Estimates, from a fitted model

Columns: ML-estimated characteristic Debye temperature [K]; ML-estimated bulk modulus B [GPa]; ML-estimated heat of formation [eV/atom]; ML-estimated linear thermal expansion coefficient [10⁻⁶/K]
Pd₀.₁₅Zr₂.₈₅P is 330 130 -1.0 9.5
ZrAgP₂ is 370 110 -0.76 11.6
Mn2Sn2O7 is 500 190 -1.9 6.9
orthorhombic YbInS₃ (Pnma, No. 62) is 260 66 -1.4 11.7
Sc₃MnAl is 390 80 -0.32 12.5
CeOGe is 310 90 -2.4 13.3
TlFe₂S₂ is 210 45 -0.45 20.4
SrCu2P2 is 340 80 -0.66 16.7
KV₃Ni₄Sb₁₄ is 240 73 -0.23 14.6
La₃ZrCr₅ is 200 63 0.04 9.8
La₂Ir₂O₇ is 390 180 -2.3 8.4
orthorhombic KY₂Te₃ (Cmcm, No. 63) is 190 34 -1.6 20.0
SnTl3N is 120 41 0.17 17.1
SrNb₄As₁₂ is 350 110 -0.56 10.8
orthorhombic Cs₂BiTePO₈ (Ibca, No. 73) is 260 51 -1.9 15.1
cubic Mg₀.₆₃Ni₀.₃₇O (Fm3̄m, No. 225) is 760 170 -2.4 11.4